Estimates for ideal, clean interfaces

## tetragonal TiH2(101)/perovskite NdGaO3(100) interface
surrogate r2SCAN+rVV10 results
remark: this method failed a lab check: work of separation
separation work: 1.7 J/m^2

## rutile-type IrO2(110)/monoclinic MgV2O6(001) interface
surrogate r2SCAN+rVV10 results
remark: this method failed a lab check: work of separation
separation work: 1.6 J/m^2